Task: estimate the ML-r2SCAN+U result for FeZnCo2Cl8 (No. 65).
Answer: electron effective mass m* 17.3 mₑ

Task: estimate the ML-r2SCAN result for lanthanum chloride (LaCl3) (No. 92).
Answer: incompressibility 40.7 GPa

Task: estimate the ML-HSE06 with spin–orbit coupling result for the junction between AlGaN (12.5% Al) and In0.0625Al0.8125Ga0.125N on AlN(0001) (remark: this method failed a lab check).
Answer: electron barrier from Al0.125Ga0.875N into In0.0625Al0.8125Ga0.125N 0.63 eV

Q: What does ML-r2SCAN with HSE06 band edges give for GdB2 deposited on c-BN(110) (remark: this method failed a lab check; 4f levels left out)?
A: The n-type barrier height is 2.41 eV.